# Learned estimates of DFT results (not simulated directly)

ReK3O4 in I-42m; ML-r²SCAN; c-axis hole mass m_h,c: 10.8 mₑ
ScBi2Tl3S6 in P-421m; ML-r2SCAN+rVV10; c-axis hole mass m_h,c: 0.42 mₑ
ordered BaSi0.5Ge0.5Se2S in P2/m; ML-r2SCAN+rVV10; c-axis hole mass m_h,c: 1.88 mₑ
ZnSO3 in Cccm; ML-r²SCAN; c-axis hole mass m_h,c: 2.29 mₑ
PbAgInF6 in P42nm; ML-r²SCAN; c-axis hole mass m_h,c: 16.1 mₑ
ZnScHfO5 in P-1; ML-r²SCAN; c-axis hole mass m_h,c: 2.31 mₑ
CuLaB3O7 in Cmme; ML-r²SCAN; c-axis hole mass m_h,c: 5.9 mₑ
Ag3In4Al16NaTe32 in C2; ML-r²SCAN; c-axis hole mass m_h,c: 2.29 mₑ